Estimated by a model fitted to DFT

{"formula": "4H-CSi", "sg": "No. 186", "case": "substitutional Au on the Si site neighboring substitutional Be on the C site", "xc": "surrogate HSE06 hybrid DFT", "binding energy (positive if they attract) (Au_Si(0) + Be_C(+1) → Au_Si–Be_C(+1)) [eV]": 2.41}
{"formula": "zinc-blende GeSi", "case": "substitutional Ni on the Si site neighboring substitutional O on the Si site, alloy with ordered site occupancy", "xc": "ML-predicted HSE06 hybrid DFT", "binding energy (positive if they attract) (Fermi level at mid-gap) [eV]": 0.77}
{"formula": "cubic SZn", "case": "substitutional Te on the S site neighboring Mn in an interstitial position", "xc": "estimated HSE06 hybrid DFT", "remark": "shallow levels aren't counted", "transition level above valence band (+1/0) [eV]": 2.67}
{"formula": "fluorite CaF₂", "case": "substitutional C on the F site neighboring substitutional O on the F site", "xc": "ML-estimated HSE06 hybrid DFT", "binding energy (positive if they attract) (C_F(-1) + O_F(-1) → C_F–O_F(-2)) [eV]": -0.01}
{"formula": "rutile O₂Sn", "case": "substitutional B on the Sn site neighboring substitutional Hf on the Sn site", "xc": "estimated HSE06 hybrid DFT", "binding energy (positive if they attract) (B_Sn(+1) + Hf_Sn(0) → B_Sn–Hf_Sn(+1)) [eV]": 0.48}
{"formula": "zinc-blende GaP", "case": "Co in an interstitial position neighboring Cu in an interstitial position", "xc": "ML-predicted HSE06 hybrid DFT", "remark": "shallow levels aren't counted", "transition level above valence band (0/-1) [eV]": 2.21}
{"formula": "Si-I", "case": "C in an interstitial position neighboring Li in an interstitial position", "xc": "estimated HSE06 hybrid DFT", "remark": "shallow levels aren't counted", "transition level above valence band (0/-1) [eV]": 1.05}
{"formula": "HfZrO4", "sg": "Pc", "case": "Ga on O's site next to Sb on Hf's site, an ordered alloy", "xc": "surrogate HSE06 hybrid DFT", "remark": "shallow levels aren't counted", "transition level above valence band (-2/-3) [eV]": 4.54}
{"formula": "ZrO2", "sg": "P21/c", "case": "Ru migration by the interstitial mechanism, monoclinic, charge +2", "xc": "surrogate r2SCAN meta-GGA", "migration barrier [eV]": 3.59}
{"formula": "alpha-Al2O3", "sg": "R-3c", "case": "Ag on Al's site next to Hf on Al's site", "xc": "ML-HSE06 hybrid DFT", "binding energy (positive if they attract) (between neutral defects) [eV]": 6.34}
{"formula": "wurtzite AlN", "case": "substitutional Zn on the Al site neighboring vanadium in an interstitial position", "xc": "ML-HSE06 hybrid DFT", "binding energy (positive if they attract) (Zn_Al(-1) + vanadium_i(+2) → Zn_Al–vanadium_i(+1)) [eV]": 1.57}
{"formula": "2H-MoS₂", "case": "substitutional Re on the Mo site neighboring substitutional Ti on the Mo site", "xc": "ML-HSE06 hybrid DFT", "remark": "shallow levels aren't counted", "transition level above valence band (0/-1) [eV]": 0.21}
{"formula": "tetragonal O₃SrTi", "sg": "No. 140", "case": "Niᵢ diffusion, +4 charge state", "xc": "ML-HSE06 hybrid DFT", "migration barrier [eV]": 2.25}
{"formula": "Ge-I", "case": "substitutional Zn impurity neighboring Mn in an interstitial position", "xc": "ML-predicted HSE06 hybrid DFT", "binding energy (positive if they attract) (Fermi level at the conduction band's bottom) [eV]": 0.82}
{"formula": "zinc-blende GaAs", "sg": "F-43m", "case": "Al on Ga's site next to Ga on As's site", "xc": "ML-HSE06 hybrid DFT", "binding energy (positive if they attract) (between neutral defects) [eV]": 0.23}
{"formula": "sphalerite SeZn", "case": "substitutional Sc on the Zn site neighboring Be in an interstitial position", "xc": "ML-estimated HSE06 hybrid DFT", "binding energy (positive if they attract) (Sc_Zn(+1) + Be_i(+2) → Sc_Zn–Be_i(+3)) [eV]": -0.73}
{"formula": "rhombohedral AlLaO₃", "case": "substitutional Fe on the Al site neighboring the La vacancy", "xc": "ML-HSE06 hybrid DFT", "remark": "shallow levels aren't counted", "transition level below conduction band (-3/-4) [eV]": 1.27}
{"formula": "alpha-quartz GeO2", "sg": "P3121", "case": "Cl on O's site next to Si on Ge's site", "xc": "estimated HSE06 hybrid DFT", "binding energy (positive if they attract) (Cl_O(0) + Si_Ge(0) → Cl_O–Si_Ge(0)) [eV]": -0.19}
{"formula": "fcc Ir", "sg": "No. 225", "case": "vacancy-mediated In diffusion on the Ir sublattice", "xc": "estimated r2SCAN meta-GGA", "migration barrier [eV]": 2.71}
{"formula": "α-quartz SiO2", "sg": "P3221", "case": "Sn on Si's site next to Zn on Si's site", "xc": "ML-estimated HSE06 hybrid DFT", "binding energy (positive if they attract) (Sn_Si(0) + Zn_Si(-2) → Sn_Si–Zn_Si(-2)) [eV]": 0.08}
{"formula": "sinoite (N₂OSi₂)", "case": "substitutional As on the O site neighboring the N vacancy", "xc": "ML-predicted HSE06 hybrid DFT", "remark": "shallow levels aren't counted", "transition level above valence band (-1/-2) [eV]": 4.42}
{"formula": "o-HfO₂", "sg": "No. 29", "case": "substitutional Zr on the Hf site neighboring H in an interstitial position", "xc": "surrogate HSE06 hybrid DFT", "binding energy (positive if they attract) (Fermi level at the host's own trapped hole's level) [eV]": -0.02}
{"formula": "2H-Se₂W", "case": "substitutional P on the Se site neighboring substitutional Zr on the W site", "xc": "ML-estimated HSE06 hybrid DFT", "remark": "shallow levels aren't counted", "transition level above valence band (-1/-2) [eV]": 0.67}
{"formula": "wurtzite OZn", "sg": "No. 186", "case": "Pdᵢ diffusion, +2 charge state", "xc": "ML-estimated r2SCAN meta-GGA", "migration barrier [eV]": 0.98}